Output of a DFT surrogate for materials that may not exist

[ML-r2SCANh] O4TcZr (P2/c) (remark: without LO-TO splitting): highest zone-center phonon frequency = 777 cm-1
[ML-r2SCAN] GdGe3Zr4 (R3): bulk modulus = 109 GPa
[ML-r2SCAN] NiIr gate electrode on a-Al2O3 (remark: a learned potential made the glass; this method failed a lab check): effective work function = 4.7 eV
[ML-r2SCAN, without spin-orbit coupling, over all directions] Br2Mg2O (Ibam): mean electron effective mass = 0.3 m_e
[ML-r2SCAN+U] Mn2O6ScTa (R3): formation energy = -3.0 eV/atom
[ML-HSE06] As4BeMgSn2 (I-4), nitrogen replacing arsenic (remark: further charges may be stable): transition level above valence band (0/-1) = 1.2 eV
[ML-r2SCAN with HSE06 band edges] Li7O6Ta (R3), titanium replacing tantalum (remark: further charges may be stable): transition level above valence band (0/-1) = 1.5 eV
[ML-RPBE] Nb6Zn5Se10S4 (P6/mmm), (10-13) surface: adsorption energy of N by RPBE = 0.0 eV
[ML-r2SCAN+rVV10] a-Zr0.67P0.33O2.165 (remark: a learned potential made the glass): formation energy = -3.3 eV/atom
[ML-r2SCAN+rVV10 with HSE06 band edges] monolayer SnSe in contact with Zn (10-10) (remark: this method failed a lab check): electron barrier = 0.7 eV
[ML-r2SCAN] amorphous zirconium-boron-phosphorus (4 at.% Zr, 18 at.% B and 78 at.% P) (remark: a learned potential made the glass): formation energy = -0.1 eV/atom
[ML-r2SCAN+rVV10] monolayer arsenene on NiSi2(111): unrelaxed work of separation = 0.7 J/m²
[ML-r2SCAN] LuPd (Pm-3m), (110) surface: adsorption energy of F by r2SCAN = -2.7 eV
[an ML model of a learned potential] amorphous silicon yttrium scandium oxynitride (Y/(Si+Y+Sc) = 0.31, Sc/(Si+Y+Sc) = 0.08, N/(N+O) = 0.11): density = 3.4 g/cm³
[ML-r2SCAN+rVV10 with HSE06 band edges] ordered W0.5Mo0.5Se2 (Cmm2), nickel replacing tungsten (remark: further charges may be stable): transition level above valence band (0/-1) = 0.6 eV
[ML-PBEsol] Lu2Sc2Te3Y (R3c): predicted band gap = 0.0 eV